RbAu$_2$F$_7$ (C2/c) / ML-HSE06 / predicted VBM–CBM gap: 4.07 eV
KCaBiBr6 (P-31c) / ML-HSE06 / predicted VBM–CBM gap: 4.58 eV